Machine-learning estimates, not calculations

At the ML-predicted r²SCAN+rVV10 level, an YbIn(111)/NbAu2(10-10) junction shows a work of separation of 3.2 J/m².

At the ML-predicted r²SCAN+rVV10 level, a GaSb(100)/RbNdS2(10-14) junction shows a work of separation of 0.6 J/m².

At the ML-predicted r²SCAN+rVV10 level, P63/mmc Ta2GaC(0001) on P21/c LaVO4(010) (remark: this method failed a lab check: work of separation) shows a work of separation of 1.94 J/m².

At the ML-predicted r²SCAN+rVV10 level, a LaBi(100)/Po(100) junction shows a work of separation of 0.83 J/m².

According to ML-predicted r²SCAN+rVV10, P63/mmc Tc(10-10) on F-43m ScNiBi(110) (remark: this method failed a lab check: work of separation) has a work of separation of 3.06 J/m².

At the ML-predicted r²SCAN+rVV10 level, a HgIn(11-20)/CuPN2(100) junction (remark: this method failed a lab check: work of separation) shows a work of separation of 1.88 J/m².

At the ML-predicted r²SCAN+rVV10 level, a RbLuSe2(0001)/Ta3N5(001) junction shows a work of separation of 0.36 J/m².

At the ML-predicted r²SCAN+rVV10 level, a TiN(100)/NiB(111) junction shows a work of separation of 1.8 J/m².